Surrogate-model predictions

When orthorhombic PtGe(001) on top of fcc Au(110) is calculated with ML-r²SCAN+rVV10, the work per unit area to separate the interface into two free surfaces is 2.2 J/m^2. When cubic YPt3(111) on top of tetragonal PdHg(110) is calculated with ML-r²SCAN+rVV10, the work per unit area to separate the interface into two free surfaces is 2.5 J/m^2. When tetragonal NbTe4(111) on top of orthorhombic BaCu2Se2(001) is calculated with ML-r²SCAN+rVV10 (remark: this method failed a lab check: work of separation), the work per unit area to separate the interface into two free surfaces is 0.7 J/m^2. We ran ML-r²SCAN+rVV10 on α-Mg3Sb2(10-11) on top of trigonal CaMg2Bi2(0001) and found that its work per unit area to separate the interface into two free surfaces is 0.9 J/m^2. When monoclinic ScNbO4(110) on top of orthorhombic PdS2(001) is calculated with ML-r²SCAN+rVV10, the work per unit area to separate the interface into two free surfaces is 0.5 J/m^2. We ran ML-r²SCAN+rVV10 on Ta(110) in contact with X1 oxyorthosilicate-structured La2SiO5(−101) (remark: this method failed a lab check: a work of adhesion's change between two substrates) and found that its reversible work per unit area to separate the interface into two free surfaces is 1.6 J/m^2. When AgMg(110) in contact with rutile-structured ZnF2(110) is calculated with ML-r²SCAN+rVV10 (remark: this method failed a lab check: a work of adhesion's change between two substrates), the reversible work per unit area to separate the interface into two free surfaces is 1 J/m^2. When P21/c LaVO4(001) on P41212 SiO2(001) is calculated with ML-r²SCAN+rVV10, the work per unit area to separate the interface into two free surfaces is 2 J/m^2.